Estimated by a model fitted to DFT

When C on Ga's site next to Mo on Ga's site in hexagonal GaN is calculated with ML-HSE06, the binding energy (attraction positive) for C_Ga(+1) + Mo_Ga(+1) → C_Ga–Mo_Ga(+2) is 0.33 eV.
We ran ML-HSE06 on a complex of gallium substituting for zirconium and a vacant zirconium site in monoclinic ZrO2 and found that its binding energy (positive if they attract) (Ga_Zr(-1) + v_Zr(-4) → Ga_Zr–v_Zr(-5)) is -0.16 eV.
We ran ML-estimated HSE06 on a Be atom at an interstitial site next to an extra, interstitial Mn atom in C in Fd-3m (remark: shallow levels aren't counted) and found that its transition level for +3/+2 relative to the VBM is 0.48 eV.
We ran surrogate HSE06 on a P_Al substitution next to phosphorus replacing an aluminum atom in α-Al2O3 and found that its binding energy (positive if they attract) (between neutral defects) is 1.62 eV.
We ran estimated HSE06 on one Sc atom in place of a host Si atom adjacent to the Bi-on-Si substitution in 4H-SiC and found that its energy lowering upon pairing, Bi_Si(-1) + Sc_Si(-1) → Bi_Si–Sc_Si(-2) is -0.28 eV.
When the Be_Hf-Li_i pair in monoclinic HfO2 is calculated with ML-HSE06, the binding energy associated with Be_Hf(+1) + Li_i(+1) → Be_Hf–Li_i(+2) is 0.99 eV.
We ran ML-HSE06 on the Zn_Cd-Ni_i complex in cubic CdTe (remark: shallow levels aren't counted) and found that its transition level below conduction band (+1/0) is 0.97 eV.
We ran estimated HSE06 on the first-neighbour pair formed by Mg substituting for Si and an interstitial O atom in alpha-quartz SiO2 in P3221 (remark: shallow levels aren't counted) and found that its -1/-2 charge-state transition energy above the VBM is 4.4 eV.
When a Cu_Ga substitution paired with substitutional F on the As sublattice in zinc-blende GaAs in F-43m is calculated with surrogate HSE06 (remark: shallow levels aren't counted), the distance of the 0/-2 level below the conduction band is 0.03 eV.
When Y in place of one Si atom beside C at a N site in Si2N2O in Cmc21 is calculated with ML-estimated HSE06 (remark: shallow levels aren't counted), the position of the 0/-1 level above the VBM is 1.97 eV.
We ran ML-hybrid DFT (HSE06) on a vanadium interstitial defect paired with a Ge substitutional in diamond cubic Si and found that its pair binding energy (neutral defects, energy cost of separating the pair) is 0.03 eV.
When the Fe_Hf-La_Hf complex in Hf0.5Zr0.5O2 in hafnia's polar orthorhombic form, with Hf and Zr in alternate (001) planes is calculated with ML-HSE06, the binding energy of the complex formed via Fe_Hf(-2) + La_Hf(-1) → Fe_Hf–La_Hf(-3) is -0.09 eV.